Zn2CdNaF7 (C2/c, no. 15)
functional: ML-r2SCAN meta-GGA
hole effective mass: 3 m_e

Bi2MgCaSr (Cmc21, no. 36)
functional: ML-r2SCAN+rVV10
hole effective mass: 0.26 m_e

Ga6Si2GeSeS2 (I-42d)
functional: ML-r2SCAN+rVV10
hole effective mass: 0.6 m_e

ordered Cd0.8Mg0.2Se (R3m, no. 160)
functional: ML-r2SCAN+rVV10
hole effective mass: 0.9 m_e

silver hexafluorotitanate (C2/m, no. 12)
functional: ML-r2SCAN+U
hole effective mass: 6 m_e

Ni3CdMnMg8O13 (P-1, no. 2)
functional: ML-r2SCAN+U
hole effective mass: 6 m_e

ErSrCsF6 (P312, no. 149)
functional: ML-r2SCAN meta-GGA
hole effective mass: 15 m_e

Mg5O8 (Ia-3d, no. 230)
functional: ML-r2SCAN+U
hole effective mass: 5 m_e

ZrZn2Rb2Te4 (C222, no. 21)
functional: ML-r2SCAN+rVV10
hole effective mass: 0.9 m_e

TaZnLaBaO6 (F-43m, no. 216)
functional: ML-r2SCAN meta-GGA
hole effective mass: 1.4 m_e

ScCaKBr6 (P63mc, no. 186)
functional: ML-r2SCAN+rVV10
hole effective mass: 3 m_e

RhSiSe3 (R-3, no. 148)
functional: ML-HSE06 with spin-orbit coupling where it matters, averaged at 300 K, over all directions
average hole effective mass (HSE06): 1.3 m_e

MoWPd2Ra4S12 (R-3m, no. 166)
functional: ML-r2SCAN+U
hole effective mass: 1.9 m_e

Y6IrBr11 (C2/m)
functional: ML-r2SCAN+rVV10
hole effective mass: 2.3 m_e

BiCsH4 (P42212, no. 94)
functional: ML-r2SCAN meta-GGA
hole effective mass: 0.7 m_e

TlNaRb2Cl6 (Fm-3m, no. 225)
functional: ML-r2SCAN+rVV10
hole effective mass: 2.2 m_e

FeAcS3 (P21, no. 4)
functional: ML-r2SCAN+U
hole effective mass: 2.4 m_e

PbMo2MnO6 (R3, no. 146)
functional: ML-r2SCAN+U
hole effective mass: 2.9 m_e

ScSiSbO6 (C2221, no. 20)
functional: ML-r2SCAN meta-GGA
hole effective mass: 2.6 m_e

Ni4RbCs3H12 (Cc, no. 9)
functional: ML-r2SCAN meta-GGA
hole effective mass: 17 m_e

P7H17NaO10 (P21)
functional: ML-r2SCAN+rVV10
hole effective mass: 10 m_e

spinel zinc cobaltite
functional: ML-r2SCAN+U
hole effective mass: 5 m_e

SnBiLaS5 (P21/m, no. 11)
functional: ML-r2SCAN+rVV10
hole effective mass: 1.0 m_e

LiAlSn (F-43m)
functional: ML-r2SCAN meta-GGA
hole effective mass: 0.21 m_e